Gd2MoO3(SeO3)3 [P-1] by ML-DFT-r2SCAN => hole effective mass 5.5 m0